Within ML-r2SCAN with hybrid band edges, the 4H-SiC–a-MgO interface (remark: a learned potential made the glass; this method failed a lab check) is found to have an electron injection barrier of -0.20 eV.

the 4H-SiC–a-Si$_{0.9}$Ge$_{0.1}$O$_2$ interface was studied in ML-r2SCAN with hybrid band edges (remark: a learned potential made the glass; this method failed a lab check), where its electron injection barrier equals 2.59 eV.

the SiGe–a-Dy$_{0.7}$Zr$_{0.3}$O$_{1.41}$N$_{0.16}$ interface was studied in ML-r2SCAN with hybrid band edges (remark: a learned potential made the glass; this method failed a lab check; 4f levels left out), where its electron injection barrier equals 1.82 eV.

the ML MoTe$_2$–a-Nb$_2$O$_5$ interface was studied in ML-r2SCAN with hybrid band edges (remark: a learned potential made the glass; this method failed a lab check), where its electron injection barrier equals -0.29 eV.

Within ML-r2SCAN with hybrid band edges, the ML MoS$_2$–a-Sm$_{0.9}$Zr$_{0.1}$O$_{1.55}$ interface (remark: a learned potential made the glass; this method failed a lab check; 4f levels left out) is found to have an electron injection barrier of 3.27 eV.

Within ML-r2SCAN with hybrid band edges, the GaN–a-Sn$_{0.9}$Al$_{0.1}$O$_{1.09}$N$_{0.27}$ interface (remark: a learned potential made the glass; this method failed a lab check) is found to have an electron injection barrier of -0.46 eV.

Within ML-r2SCAN with hybrid band edges, amorphous Al0.6Ga0.4O0.91N0.39 on monolayer WSe2 (remark: a learned potential made the glass; this method failed a lab check) is found to have an electron injection barrier of 0.38 eV.

the 4H-SiC–a-Ho$_{0.8}$Zn$_{0.2}$O$_{1.4}$ interface was studied in ML-r2SCAN with hybrid band edges (remark: a learned potential made the glass; this method failed a lab check; 4f levels left out), where its electron injection barrier equals -0.42 eV.

amorphous Si1O1.22N0.52 on 4H-SiC was studied in ML-r2SCAN with hybrid band edges (remark: a learned potential made the glass; this method failed a lab check), where its electron injection barrier equals 2.53 eV.

Within ML-r2SCAN with hybrid band edges, the ML MoS$_2$–a-TiO$_{1.71}$N$_{0.19}$ interface (remark: a learned potential made the glass; this method failed a lab check) is found to have an electron injection barrier of 0.34 eV.

the 4H-SiC–a-Hf$_{0.6}$P$_{0.4}$O$_{1.6}$N$_{0.4}$ interface was studied in ML-r2SCAN with hybrid band edges (remark: a learned potential made the glass; this method failed a lab check), where its electron injection barrier equals 1.62 eV.

Within ML-r2SCAN with hybrid band edges, the ML WSe$_2$–a-Sm$_{0.8}$Sc$_{0.2}$O$_{1.5}$ interface (remark: a learned potential made the glass; this method failed a lab check; 4f levels left out) is found to have an electron injection barrier of 2.61 eV.

the GaN–a-Al$_{0.5}$Y$_{0.5}$O$_{1.29}$N$_{0.14}$ interface was studied in ML-r2SCAN with hybrid band edges (remark: a learned potential made the glass; this method failed a lab check), where its electron injection barrier equals 1.76 eV.

Within ML-r2SCAN with hybrid band edges, the ML WS$_2$–a-Ca$_{0.7}$Nb$_{0.3}$O$_{1.45}$ interface (remark: a learned potential made the glass; this method failed a lab check) is found to have an electron injection barrier of 2.62 eV.

Within ML-r2SCAN with hybrid band edges, the GaAs–a-In$_{0.7}$Al$_{0.3}$O$_{1.5}$ interface (remark: a learned potential made the glass; this method failed a lab check) is found to have an electron injection barrier of -0.72 eV.

Within ML-r2SCAN with hybrid band edges, the Si$_3$Ge–a-Ca$_{0.7}$Ga$_{0.3}$O$_{0.99}$N$_{0.11}$ interface (remark: a learned potential made the glass; this method failed a lab check) is found to have an electron injection barrier of 0.99 eV.